Properties predicted by machine learning for possibly hypothetical materials (not first-principles results):

| compound | space group | functional | electronic contribution to the dielectric constant |
|---|---|---|---|
| PdGeSe3 | #12 | ML-HSE06 hybrid DFT | 8.0 |